Approximate values from a learned model for real and hypothetical materials

[ML-r²SCAN+rVV10] PbTe3 (space group P4/nmm, no. 129), (0 0 1)-oriented surface: surface energy = 0.24 J m-2
[ML-DFT (r2SCAN)] HgMgSi2P4 (space group I-4, no. 82), (1 2 3)-oriented surface: surface energy = 0.87 J m-2
[ML-DFT (r2SCAN)] RbSi (space group I41/acd, no. 142), (1 1 0)-oriented surface: surface energy = 0.27 J m-2
[ML-r²SCAN+U] KSrCo3Ni2O8 (space group P2/c), (11-1) surface: surface energy = 0.94 J m-2
[ML-DFT (r2SCAN)] Sn3SiO5 (space group P21, no. 4), (0 0 1)-oriented surface: surface energy = 0.30 J m-2
[ML-r²SCAN+rVV10] Na2Sn2Br3H3 (space group R3), (02-21) surface: surface energy = 0.23 J m-2
[ML-DFT (r2SCAN)] Ni2CaO4 (space group Pnma, no. 62), (0 1 1)-oriented surface: surface energy = 1.38 J m-2
[ML-DFT (PBEsol)] SrP4Au (space group P-6m2, no. 187), (10-10)-oriented surface: surface energy = 0.52 J m-2